Values estimated by a neural network:

Compound	Space group	Method	Result
Ba3SrLi8S8	C2/m	ML-r2SCAN meta-GGA	vibrational contribution to the free energy at 50 K 41.9 meV atom⁻¹
Sb2Po2S	R-3m	ML-r2SCAN+rVV10	electron density-of-states effective mass 0.138 m0